| compound | method | remark | static dielectric constant |
|---|---|---|---|
| amorphous silicon magnesium oxynitride (Si0.65Mg0.35O1.1N0.367) | ML-r²SCAN | a learned potential made the glass | 7.37 |
| a-B0.9Ti0.1O1.55 | ML-r²SCAN | a learned potential made the glass | 4.34 |
| a-Hf0.58Y0.42O1.79 | ML-r²SCAN | a learned potential made the glass | 19.3 |
| a-Hf0.57Ta0.25Lu0.13La0.05O2.04 | ML-r²SCAN | a learned potential made the glass | 18.8 |
| a-Li0.37Se0.33Ga0.18Ge0.12 | ML-r²SCAN | a learned potential made the glass | 14.2 |
| amorphous silicon calcium oxynitride (Si0.78Ca0.22O1.166N0.41) | ML-r²SCAN | a learned potential made the glass | 7.30 |
| amorphous Al49Co27Mg12Zr12 oxynitride with 22% N | ML-r²SCAN | a learned potential made the glass | 12.5 |
| a-Te0.5Ge0.26Ga0.24 | ML-r²SCAN | a learned potential made the glass | 19.5 |